CoSi2(111)/ML GaTe; ML-r2SCAN+rVV10 with HSE06 band edges (remark: this method failed a lab check); n-type Schottky barrier 1.3 eV
Zn2K2SbTe4 (space group #89); ML-r2SCAN+rVV10; effective mass of electrons 0.4 m_0
Na2YWO4(SbO4) (space group Ibca); ML-r2SCAN meta-GGA; effective mass of holes 11 m_0
amorphous Ta77Zr19Ca4 oxide; ML-r2SCAN+rVV10 (remark: a learned potential made the glass); volumetric mass density 7.1 g/cm3
Rb2ZrPb2I6F6 (space group Fm-3m), (211) surface; ML-r2SCAN+rVV10; surface energy per unit area 0.2 J/m^2
Cu3Ca2O5(100) surface (space group #65), from the bulk band edges; ML-r2SCAN meta-GGA; ionization potential 4.9 eV
Hf2Au deposited on Ga2AsSb(001); ML-r2SCAN meta-GGA; interfacial energy σ 0.3 J/m^2
Ca3Au deposited on H-terminated diamond(001); ML-r2SCAN with HSE06 band edges (remark: this method failed a lab check); n-type Schottky barrier 3.5 eV
Y(10-10)/ML TiS3; ML-r2SCAN+rVV10 with HSE06 band edges (remark: this method failed a lab check); n-type Schottky barrier 0.0 eV
In4PdPtSe10 (space group P-1), In vacancy, in the growth that favours it most; ML-r2SCAN+rVV10 with HSE06 band edges (remark: further charges may be stable); energy of defect formation with the Fermi level at the gap centre 1.4 eV
stack with a mixed oxide of thallium (75%) and aluminum (25%) between amorphous SiO2 and amorphous HfO2; ML-r2SCAN meta-GGA (remark: a learned potential made the glass; this method failed a lab check; the HfO2 is largely crystalline); shift in threshold voltage -1.03 V
Mg6AsP5 (space group C222), (031) surface; ML-r2SCAN+rVV10; ionization potential 4.5 eV
Zr2Cs3F9 (space group #194); ML-HSE06 hybrid DFT; predicted energy gap 2.0 eV
AlTaFeNb (space group #216); ML-HSE06 hybrid DFT; predicted energy gap 0.4 eV
Mg4MnSe5 (space group C2/m); ML-r2SCAN+rVV10; isotope-pure κ_ph at T = 300 K, averaged over directions (BTE, r2SCAN) 4 W/(m·K)
AuCuLa2 (space group #26); ML-r2SCAN meta-GGA; plasma energy ħω_p 2.6 eV
β-Ga2O3/β-ScIn0.5Ga0.5O3 on β-Al0.75In0.25GaO3(001); an ML model of a dielectric-dependent hybrid + spin-orbit coupling (remark: this method failed a lab check); ΔE_v (β-Ga2O3 relative to β-ScIn0.5Ga0.5O3) -0.1 eV
Sn4BiPTe4 (space group #12); ML-r2SCAN meta-GGA; predicted energy gap 0.0 eV
C49 ZrSi2(010)/rhombohedral Al2O3(0001) interface; ML-r2SCAN+rVV10 with HSE06 band edges (remark: this method failed a lab check); n-type Schottky barrier 3.4 eV
hexagonal YSi2(10-10)/rhombohedral Bi2Te2Se(0001) interface, coincidence cell 2; ML-r2SCAN+rVV10 with HSE06 band edges (remark: this method failed a lab check); n-type Schottky barrier -0.7 eV
La3Y3Br2O8 (space group P1), (111) surface; ML-r2SCAN meta-GGA; ionization potential 5.3 eV
tetragonal Mo2B(001)/TiO2(101) (P42/mnm), coincidence cell 2; ML-r2SCAN+rVV10 (remark: this method failed a lab check); W_sep 3.1 J/m^2
La2Ba (space group #194), Ba–La antisite pair, charge: 0; ML-r2SCAN meta-GGA; E_f (close antisite pair) 0.1 eV
Gd2TaNb2InSi3N12 (space group P-1); ML-r2SCAN meta-GGA (remark: without LO-TO splitting); maximum zone-center phonon frequency (no LO-TO splitting) 992 1/cm